Values estimated by a neural network for known or invented materials:

We ran ML-hybrid DFT (HSE06) on CaY2F8 in C2 and found that its estimated bandgap is 9.7 eV.
When Mg6MnO8 in Fm-3m is calculated with ML-DFT (r2SCAN), the bulk modulus is 150 GPa.
When amorphous In<sub>76</sub>Ag<sub>9</sub>Se<sub>15</sub> (at.%) is calculated with ML-r²SCAN+rVV10 (remark: a learned potential made the glass), the Young's modulus is 41 GPa.
When Y<sub>5</sub>RhIn<sub>4</sub> in P4/mmm is calculated with ML-DFT (r2SCAN), the bulk resistivity at room temperature is 35 μΩ-cm.
We ran ML-r²SCAN with HSE06's shift on amorphous In<sub>2</sub>O<sub>3</sub>-WO<sub>3</sub> (molar ratio 43.9:56.1) (remark: a learned potential made the glass; this method failed a lab check) and found that its estimated Tauc band gap is 3.8 eV.
We ran ML-DFT (r2SCAN) on Li3Tl in Fm-3m and found that its bulk modulus is 25 GPa.
We ran ML-r²SCAN+rVV10 with HSE06 band edges on Li on Zn's site in Cd2ZnSe2S in Cmc21 (in the growth that favours it most) (remark: further charges may be stable) and found that its defect formation energy E^f for a mid-gap Fermi level is 0.2 eV.
We ran ML-DFT (r2SCAN) on PbLa<sub>2</sub>S<sub>4</sub> in Pnma and found that its effective mass of electrons is 1.3 m₀.
When the junction between La<sub>0.5</sub>Bi<sub>0.5</sub>Sc<sub>0.5</sub>In<sub>0.5</sub>O<sub>3</sub> and SrSnO<sub>3</sub> grown on BaSn<sub>0.25</sub>Ti<sub>0.75</sub>O<sub>3</sub>(001) is calculated with an ML model of a dielectric-dependent hybrid + spin-orbit coupling (remark: this method failed a lab check), the barrier height for holes going from the first layer to the second layer is 1.4 eV.
We ran ML-r²SCAN+U on La2TbTiO6 in Cmc21 (at 300 K) and found that its lattice thermal conductivity κ<sub>pure</sub> of isotopically pure material is 3.2 W/m-K.
When the junction between SrZrO<sub>3</sub> and Ba<sub>0.5</sub>Sr<sub>0.5</sub>Hf<sub>0.5</sub>Ge<sub>0.5</sub>O<sub>3</sub> grown on Ba<sub>0.5</sub>Ca<sub>0.5</sub>Sn<sub>0.75</sub>Ti<sub>0.25</sub>O<sub>3</sub>(001) is calculated with an ML model of a dielectric-dependent hybrid + spin-orbit coupling (remark: this method failed a lab check), the barrier height for electrons going from the first layer to the second layer is 0.9 eV.
We ran an ML model of a dielectric-dependent hybrid + spin-orbit coupling on the junction between β-AlIn<sub>0.5</sub>Ga<sub>0.5</sub>O<sub>3</sub> and β-AlIn<sub>0.25</sub>Ga<sub>0.75</sub>O<sub>3</sub> grown on β-In<sub>0.25</sub>Ga<sub>1.75</sub>O<sub>3</sub>(−201) (remark: this method failed a lab check) and found that its barrier height for holes going from the first layer to the second layer is 0.2 eV.